The F_S defect in orthorhombic HfPbS3 (No. 63) was studied in ML-DFT-HSE06 (remark: further charges may be stable), where its transition level above valence band (+1/0) equals 1.64 eV.
Within ML-DD-RSH-CAM, the V_N defect in orthorhombic C5H5AgFN3O3 (No. 18) (remark: further charges may be stable) is found to have a transition level above valence band (+1/0) of 2.08 eV.
Mn on Sn's site in AgCuZnSnTe4 (I-4) was studied in ML-r2SCAN+rVV10 with HSE06 band edges (remark: further charges may be stable), where its transition level above valence band (+1/0) equals 0.08 eV.
The Sn_In defect in tetragonal Cu2Ga6InAlSe13 (No. 121) was studied in ML-r2SCAN with HSE06 band edges (remark: further charges may be stable), where its transition level above valence band (+1/0) equals 0.97 eV.
Within ML-r2SCAN+rVV10 with HSE06 band edges, the Eu_Hg defect in monoclinic HgAg2SiTe2Se2 (No. 5) (remark: further charges may be stable) is found to have a transition level above valence band (+1/0) of 0.32 eV.
Within ML-r2SCAN+rVV10 with HSE06 band edges, the La_Ca defect in monoclinic Al2CaBa2P4 (No. 12) (remark: further charges may be stable) is found to have a transition level above valence band (+1/0) of 0.98 eV.
Within ML-DFT-HSE06, the Nb_Sn defect in orthorhombic Sn2Ag4CdSrTe8 (No. 21) (remark: further charges may be stable) is found to have a transition level above valence band (+1/0) of 0.23 eV.
Within ML-r2SCAN with HSE06 band edges, Zn on Cu's site in CuZn2InSe4 (I-42m) (remark: further charges may be stable) is found to have a transition level above valence band (+1/0) of 1.43 eV.
Within ML-r2SCAN+rVV10 with HSE06 band edges, In on Zn's site in ZnIn2OSe3 (P1) (remark: further charges may be stable) is found to have a transition level above valence band (+1/0) of 1.53 eV.
Within ML-DD-RSH-CAM, the W_Cu defect in monoclinic CdCu2SiSeS3 (No. 8) (remark: further charges may be stable) is found to have a transition level above valence band (+1/0) of 1.94 eV.
Within ML-DFT-HSE06, the Al_Zn defect in orthorhombic ZnGeN2 (zinc germanium dinitride) (No. 33) (remark: further charges may be stable) is found to have a transition level above valence band (+1/0) of 3.27 eV.
Within ML-DFT-HSE06, the O_i defect in trigonal Ni2Na14O9 (No. 147) (remark: further charges may be stable) is found to have a transition level above valence band (+1/0) of 0.29 eV.
Within ML-r2SCAN with HSE06 band edges, the F_O defect in orthorhombic GeO2 (germanium oxide) (No. 33) (remark: further charges may be stable) is found to have a transition level above valence band (+1/0) of 3.93 eV.
The S_i defect in monoclinic K2SiSeS2 (No. 12) was studied in ML-DFT-HSE06 (remark: further charges may be stable), where its transition level above valence band (+1/0) equals 0.34 eV.
The Sn_Al defect in triclinic ordered Ga1.75Al0.25O3 (No. 2) was studied in ML-DFT-HSE06 (remark: further charges may be stable), where its transition level above valence band (+1/0) equals 4.39 eV.
The V_O defect in rhombohedral SnZrCa2O6 (No. 146) was studied in ML-DFT-HSE06 (remark: further charges may be stable), where its transition level above valence band (+1/0) equals 3.14 eV.
The V_F defect in monoclinic HfF2 (No. 11) was studied in ML-DD-RSH-CAM (remark: further charges may be stable), where its transition level above valence band (+1/0) equals 0.81 eV.
The F_Se defect in trigonal InAgP2Se6 (No. 163) was studied in ML-r2SCAN+rVV10 with HSE06 band edges (remark: further charges may be stable), where its transition level above valence band (+1/0) equals 0.78 eV.
Within ML-DD-RSH-CAM, the V_O defect in cubic TaGaRa2O6 (No. 225) (remark: further charges may be stable) is found to have a transition level above valence band (+1/0) of 4.17 eV.
Within ML-DFT-HSE06, the Li_Zn defect in tetragonal ordered Mg0.75Zn0.25O (No. 123) (remark: further charges may be stable) is found to have a transition level above valence band (+1/0) of 0.01 eV.
Within ML-r2SCAN+rVV10 with HSE06 band edges, Sb on Se's site in SrTeSe2 (Pm) (remark: further charges may be stable) is found to have a transition level above valence band (+1/0) of 0.22 eV.
The N_O defect in orthorhombic Ga2Ca2O5 (No. 46) was studied in ML-r2SCAN with HSE06 band edges (remark: further charges may be stable), where its transition level above valence band (+1/0) equals 0.46 eV.
Within ML-DFT-HSE06, S on Sc's site in Sc2Te2S (R-3m) (remark: further charges may be stable) is found to have a transition level above valence band (+1/0) of 0.21 eV.
The Ni_Cu defect in orthorhombic CuV2O6 (copper(II) metavanadate) (No. 60) was studied in ML-r2SCAN with HSE06 band edges (remark: further charges may be stable), where its transition level above valence band (+1/0) equals 1.40 eV.